Machine-learned estimates follow: all values approximate what the named method would give, and none is a calculation or measurement. Some random noise has been added.

The ML-estimated HSE value of the vacancy-dopant cluster binding energy (amount by which the neutral cluster lies below all its isolated neutral parts) for the GeP3V cluster in diamond cubic elemental silicon is about 5.32 eV.
With the ML-estimated r²SCAN functional, the separation energy per unit area (after relaxation, impurity kept on the side that minimizes the energy) for Pt (001) bonded to Sr-terminated SrHfO3 (101) with sulfur at 4.5 atoms per nm² in between (remark: not checked against measurements) works out to 0.49 J/m2.
Question: For substitutional Zn neighboring an interstitial C atom in α-germanium, what is the complex binding energy (neutral defects, positive = bound) in ML-estimated HSE? Answer: 1.1 eV.
If you need the pair binding energy (positive if bound) for neutral defects for C on O's site next to interstitial Co in HfSiO4 (I41/amd), ML-estimated HSE gives about 5.78 eV.
Q: What is the ML-estimated HSE binding energy (positive if they attract) (between neutral defects) for a defect pair of a substitutional tantalum impurity and a platinum interstitial in diamond cubic silicon (Fd-3m)? A: 2.6 eV.
Estimated Eb for neutral defects (positive means attraction) for the O_Si-Mn_i associate in diamond cubic silicon (ML-estimated HSE): 2.4 eV.
If ML-estimated HSE is used for the Cl–Re complex (Cl_{i}–Re_{Ge}) in diamond-cubic germanium (Fd-3m), the resulting binding energy (positive if they attract) (between neutral defects) is 1.0 eV.
The table lists the ML-estimated r2SCAN+rVV10 relaxed work of separation (cost per unit area of detaching the film, with the impurity on the more favourable face) for a film of Pb (001) on TaN-terminated ε-TaN-structured TaN (11-21) with chromium at a dose of 3.8e14 cm^-2 at the interface (remark: this method has passed no lab check, and failed one on pairs that react) as about 2.12 J/m2.
For the interfacial work of separation of Ta2C (01-12) covered first with nitrogen at 0.33 monolayer coverage and then with Cr (110) (remark: this method has passed no lab check, and failed one on pairs that react), ML-estimated r2SCAN+rVV10 yields 3.6 J/m2.
